Values estimated by a neural network for materials that may not exist (not calculations)

Formula, Space group, Case, Functional, Remark, Result
Ru with Br in solid solution (550 K), -, -, ML-r2SCAN meta-GGA, -, free energy of segregation to grain boundaries -1.59 eV
interface of Hg₀.₁₈₇₅Mg₀.₈₁₂₅S₀.₃₁₂₅Se₀.₆₈₇₅ with Hg₀.₁₂₅Zn₀.₅Mg₀.₃₇₅Se on a (110) ZnTe substrate, -, -, ML-HSE06+SOC, this method failed a lab check, electron barrier from the first layer into the second -0.13 eV
hexagonal NdHCl₂, "P6₃/mmc, no. 194", -, ML-r²SCAN+rVV10, -, formation energy -2.11 eV per atom
monoclinic Rb₂MnPb₃Se₄S₄, "P2/c, no. 13", -, ML-r²SCAN+rVV10, -, electron effective mass 0.77 electron masses
cubic sodium chloride (NaCl), "Pm-3m, no. 221", -, ML-G0W0 with spin-orbit coupling, -, estimated band gap 7.82 eV
rhombohedral Mg₂Ta₄Co₃As₃Pd₉, "R-3m, no. 166", (10-17) surface, ML-r2SCAN meta-GGA, -, work function 4.43 eV
interface of CdSSe (Se fraction 0.9375) with HgZnTe (Hg fraction 0.0625) on a (001) ZnTe substrate, -, -, ML-HSE06+SOC, this method failed a lab check, hole barrier from the first layer into the second -0.84 eV
Pbcn Rh2S3(100) on P63/mmc BaAgP(10-10), -, -, ML-r²SCAN+rVV10 with HSE06 band edges, -, valence offset (film less substrate) -0.70 eV
La2Mo3O12, Pbcn, (100) surface, ML-r2SCAN meta-GGA, -, ionization energy 7.94 eV
InGa2As3, Cc, interstitial Ga, ML-r²SCAN+rVV10 with HSE06 band edges, further charges may be stable, transition level above valence band (+1/0) 1.00 eV
a-Hf-B-O (cation ratio Hf:B = 71:29), -, -, ML-r²SCAN+rVV10, a learned potential made the glass, density 7.78 g/cm³
tetragonal Ni₂PdN, "I-4m2, no. 119", -, ML-r2SCAN meta-GGA, -, estimated band gap 0.00 eV